## Cu₃Bi on top of amorphous ZrO₂
ML-r2SCAN results
remark: a learned potential made the glass; this method failed a lab check
metal gate effective work function: 4.24 eV

## Be₃Ti on top of amorphous Al₂O₃
ML-r2SCAN results
remark: a learned potential made the glass; this method failed a lab check
metal gate effective work function: 3.76 eV

## Si₃Pt on top of amorphous HfO₂, with 4.5 interfacial O atoms per nm²
ML-r2SCAN results
remark: a learned potential made the glass; this method failed a lab check
metal gate effective work function: 3.85 eV

## crystalline Nb₃YN₄ on top of amorphous ZrO₂
ML-r2SCAN results
remark: a learned potential made the glass; this method failed a lab check
metal gate effective work function: 3.56 eV

## crystalline TiLaC₂ on top of amorphous ZrO₂
ML-r2SCAN results
remark: a learned potential made the glass; this method failed a lab check
metal gate effective work function: 3.55 eV

## TiSi on top of amorphous Al₂O₃
ML-r2SCAN results
remark: a learned potential made the glass; this method failed a lab check
metal gate effective work function: 3.86 eV

## largely disordered Hf3Ni on amorphous HfO2
ML-r2SCAN results
remark: a learned potential made the glass; this method failed a lab check
metal gate effective work function: 3.55 eV

## SbAu on top of amorphous Al₂O₃
ML-r2SCAN results
remark: a learned potential made the glass; this method failed a lab check
metal gate effective work function: 4.60 eV

## crystalline Os on top of amorphous HfSiO₄
ML-r2SCAN results
remark: a learned potential made the glass; this method failed a lab check
metal gate effective work function: 4.95 eV

## LaPd on amorphous Al2O3
ML-r2SCAN results
remark: a learned potential made the glass; this method failed a lab check
metal gate effective work function: 3.40 eV

## Y on top of amorphous ZrO₂
ML-r2SCAN results
remark: a learned potential made the glass; this method failed a lab check
metal gate effective work function: 3.58 eV

## Sb₃Al on top of amorphous HfO₂, with 7 interfacial O atoms per nm²
ML-r2SCAN results
remark: a learned potential made the glass; this method failed a lab check
metal gate effective work function: 4.32 eV